Estimates for ideal, clean interfaces

compound, method, remark, work of separation [J/m²]
I41md TaAs(103) on P6/mmm HfB2(10-11), surrogate r2SCAN+rVV10, -, 2.5
Im-3m Cr(100) on P4/mcc NbTe4(100), surrogate r2SCAN+rVV10, -, 1.84
P63/mmc Ru(10-10) on P63/mmc Be(0001), surrogate r2SCAN+rVV10, -, 4.61
P-62m Pd2Si(10-10) on a Pm-3m BaMoO3(110) substrate, surrogate r2SCAN+rVV10, -, 1.3
P6_322 Ni3N(10-11) on an I4_1/amd Sn(110) substrate, surrogate r2SCAN+rVV10, -, 3.39
Fm-3m Co(110) on Imma Zn2SnO4(100) [spinel (110)], surrogate r2SCAN+rVV10, this method failed a lab check: work of separation, 1.99
R-3m PtCoO2(0001) on a P6_3/mmc Co(0001) substrate, surrogate r2SCAN+rVV10, -, 5.58
Rh(001) on HfC(110) (rock salt structure), surrogate r2SCAN+rVV10, "this method has passed no lab check, and failed one on pairs that react", 5.36
P4_2/mnm MoO2(101) on a Pm-3m ZrIr3(110) substrate, surrogate r2SCAN+rVV10, -, 3.18
F-43m AlSb(100) on F-43m ScPtSb(100), surrogate r2SCAN+rVV10, -, 2.01
Pnma Nb2C(011) on a Pm-3m CsPbCl3(100) substrate, surrogate r2SCAN+rVV10, this method failed a lab check: work of separation, 1.55
P4_2/nmc HfO2(001) on a C2/c BiVO4(010) substrate, surrogate r2SCAN+rVV10, -, 2.16
P-62m Pd2Ge(10-10) on a Fm-3m Pd(111) substrate, surrogate r2SCAN+rVV10, -, 3.34
Fd-3m C(111) on a R-3m TlBiTe2(0001) substrate, surrogate r2SCAN+rVV10, -, 0.89
Fe(110)/β-YF3-type YF3(111), surrogate r2SCAN+rVV10, this method failed a lab check: a work of adhesion's change between two substrates, 0.89
Fd-3m YRh2(100) on an Im-3m Na(100) substrate, surrogate r2SCAN+rVV10, -, 1.37
I4/mmm In(110) on a R-3c Ni3C(01-12) substrate, surrogate r2SCAN+rVV10, -, 3.07
Pm-3m SrTl(111) on Fm-3m YSe(100), surrogate r2SCAN+rVV10, -, 0.85
R-3c NaNO3(0001) on a P4_12_12 SiO2(101) substrate, surrogate r2SCAN+rVV10, -, 1.79
Pm-3m ErMg(110) on F-43m CdSe(110), surrogate r2SCAN+rVV10, this method failed a lab check: work of separation, 1.84
Fm-3m MgO(100) on an I4_1/a SrAu2O4(100) substrate, surrogate r2SCAN+rVV10, -, 0.99
Pt(001) on Ca-ended CaSnO3(010) (orthorhombic perovskite structure), surrogate r2SCAN+rVV10, this method failed a lab check: a work of adhesion's change between two substrates, 1.57
P6_3/mmc Tc(10-10) on a Fd-3m TiW(100) [bcc (100)] substrate, surrogate r2SCAN+rVV10, -, 4.86
Ibam V6Si5(010) on P4/mmm NbIr(101), surrogate r2SCAN+rVV10, -, 4.5
Fm-3m Pt(111) on F-43m ThNiSn(100), surrogate r2SCAN+rVV10, this method failed a lab check: work of separation, 3.6
R-3m PdCoO2(0001) on a P2_1/c Bi2O3(010) substrate, surrogate r2SCAN+rVV10, this method failed a lab check: work of separation, 1.36
Fdd2 Y3Ge5(011) on a P6_3/mmc Zr(0001) substrate, surrogate r2SCAN+rVV10, -, 3.06
P6_3/mmc Tm(10-10) on an I4_1/amd Mo2N(101) substrate, surrogate r2SCAN+rVV10, -, 3.95
Fm-3m CoSi2(110) on F-43m SiC(110), surrogate r2SCAN+rVV10, this method failed a lab check: work of separation, 3.24
R-3m NaLuS2(0001) on P4/nmm LaCuOS(001), surrogate r2SCAN+rVV10, -, 1.08
I4/mmm WSi2(101) on a R-3m SnSb2Te4(0001) substrate, surrogate r2SCAN+rVV10, this method failed a lab check: work of separation, 0.67
P6_3/mmc Tm(0001) on a Pnma PbCl2(100) substrate, surrogate r2SCAN+rVV10, this method failed a lab check: work of separation, 2.19